# Predictions of a model fitted to DFT for known or invented materials (not calculations)

Ti2ON2 in I4/mmm
functional: ML-r²SCAN
m_e*: 0.42 mₑ

amorphous Tm0.8Ga0.2O1.29N0.14/4H-SiC heterojunction
functional: ML-r2SCAN with hybrid band edges
remark: a learned potential made the glass; this method failed a lab check; 4f levels left out
CBM of Tm0.8Ga0.2O1.29N0.14 relative to 4H-SiC: -0.06 eV

Mg2GeO4 in Pnma
functional: ML-HSE06
ε(0): 7.6

Sn0.1In0.04Te0.04Se0.82 glass
functional: ML-r2SCAN+rVV10
remark: a learned potential made the glass
formation energy: -0.06 eV/atom

Al0.125Ga0.875P0.625Sb0.375/AlGaAs (Al content 81.25%), coherently strained to (001)-oriented Zn0.625Cd0.375Se
functional: ML-HSE06 + SOC
remark: this method failed a lab check
VBM of Al0.125Ga0.875P0.625Sb0.375 relative to Al0.8125Ga0.1875As: 0.60 eV

Gd24As2O41 in P222, (1 0 0) surface
functional: ML-r²SCAN
surface energy γ: 1.13 J/m²

BL CuC3NH4I
functional: ML-r2SCAN+rVV10
remark: this method failed a lab check
separation energy per unit area: 0.224 J/m²

ScGaS3 in Pnnm, (111) surface, from the bulk band edges
functional: ML-HSE06
IP: 6.84 eV

As0.71B0.24O0.05 glass (2.239 g/cm3)
functional: ML-r²SCAN
remark: a learned potential made the glass
static k value: 16.8

film of Bi2MoO6(120) (Pca21) on ZnO(11-20) (P63mc)
functional: ML-r2SCAN+rVV10
remark: this method failed a lab check
work of separation per unit area: 1.00 J/m²

LaAlN2 in P21/c
functional: ML-r²SCAN
formation energy from the elements: -1.54 eV/atom

NaTaO3/Ba0.5Sr0.5TiO3, coherently strained to (001)-oriented SrZr0.25Ti0.75O3
functional: an ML model of a dielectric-dependent hybrid + SOC
remark: this method failed a lab check
VBM of NaTaO3 relative to Ba0.5Sr0.5TiO3: -0.52 eV